Q: What does an ML model of a learned potential give for Si16.5Sc10.3Al5.5Y4.4O63.3 glass?
A: The density is 3.11 g/cm³.

Task: estimate the ML model of a learned potential result for a-Sr0.45Si0.45Ti0.1O1.55.
Answer: density 3.54 g/cm³